Compound, Space group, System, Theory, Formation energy [eV]
Mn2CaF6, #15, "point defect V(Mn)⁰, μ_Mn at the Mn-rich limit", ML-r2SCAN+U, 5.07
KSbO3-type Ru3Bi3O11, -, "point defect V(O)⁰, μ_O at the O-rich limit", ML-r2SCAN, 2.57
diyttrium dioxide sulfide, #164, "point defect V(S)⁰, μ_S at the S-rich limit", ML-r2SCAN, 5.38
BaLaRaTiO6, P4/mmm, "neutral O vacancy, O-rich", ML-r2SCAN+U, -0.47
RhPt2CoO5, #44, "point defect V(O)⁰, μ_O at the O-rich limit", ML-r2SCAN, 2.63
Ru2NbBi, Fm-3m, "neutral Ru vacancy, Ru-rich", ML-r2SCAN, -0.29
Ga3Nb5, #140, "point defect V(Nb)⁰, μ_Nb at the Nb-rich limit", ML-r2SCAN, 2.55
Na2AsTe2, P212121, "neutral Na vacancy, Na-rich", ML-r2SCAN+rVV10, 2.52
ZrSc2Zn4In3Ru2, P4/mmm, "neutral Ru vacancy, Ru-rich", ML-r2SCAN, 1.31
Ga2Ni2TeS3, #5, "point defect V(S)⁰, μ_S at the S-rich limit", ML-r2SCAN+rVV10, 2.64
diantimony tritelluride, #62, "point defect V(Te)⁰, μ_Te at the Te-rich limit", ML-r2SCAN+rVV10, 1.27
TaZr3N2, #64, "point defect V(N)⁰, μ_N at the N-rich limit", ML-r2SCAN, 3.94
Ni5Te4, C2/m, "neutral Ni vacancy, Ni-rich", ML-r2SCAN, 0.00
AlGaTa2, #63, "point defect V(Ga)⁰, μ_Ga at the Ga-rich limit", ML-r2SCAN, 2.42
AgMnCa, #74, "point defect V(Ag)⁰, μ_Ag at the Ag-rich limit", ML-r2SCAN, 1.26
Ag3B4O12, #146, "point defect V(O)⁰, μ_O at the O-rich limit", ML-r2SCAN, 0.00
AlCuOTe, #129, "point defect V(O)⁰, μ_O at the O-rich limit", ML-r2SCAN, 4.95
SnPt3Cu6, #11, "point defect V(Sn)⁰, μ_Sn at the Sn-rich limit", ML-r2SCAN, 1.32
SnIrNi4, #12, "point defect V(Ir)⁰, μ_Ir at the Ir-rich limit", ML-r2SCAN, 0.89
Sc3SbN2, #194, "point defect V(N)⁰, μ_N at the N-rich limit", ML-r2SCAN, 4.39
Co2Ba2O5, #46, "point defect V(Co)⁰, μ_Co at the Co-rich limit", ML-r2SCAN+U, 2.96
Al4Ag4La3, #71, "point defect V(La)⁰, μ_La at the La-rich limit", ML-r2SCAN, 3.32
GaZn2Li, #123, "point defect V(Zn)⁰, μ_Zn at the Zn-rich limit", ML-r2SCAN, 0.22
Li2CaGeSe4, I-42m, "neutral Se vacancy, Se-rich", ML-r2SCAN, 1.89
LaBiSe3, #11, "point defect V(Se)⁰, μ_Se at the Se-rich limit", ML-r2SCAN, 1.99
Ca3Ti3O8, P4332, "neutral O vacancy, O-rich", ML-r2SCAN, 6.30
divanadium pentoxide, #59, "point defect v(V)⁰, μ_V at the V-rich limit", ML-r2SCAN+U, 11.27
Pb2Ba3O7, #36, "point defect V(O)⁰, μ_O at the O-rich limit", ML-r2SCAN, 1.76
zinc selenate, #2, "point defect V(Zn)⁰, μ_Zn at the Zn-rich limit", ML-r2SCAN, 7.02
Mo2TaRbSe6, #189, "point defect V(Se)⁰, μ_Se at the Se-rich limit", ML-r2SCAN, 3.20
Ni8Cu2InZn3, #71, "point defect V(Ni)⁰, μ_Ni at the Ni-rich limit", ML-r2SCAN, 0.72
Ag2SrGeO4, #23, "point defect V(Ge)⁰, μ_Ge at the Ge-rich limit", ML-r2SCAN, 7.28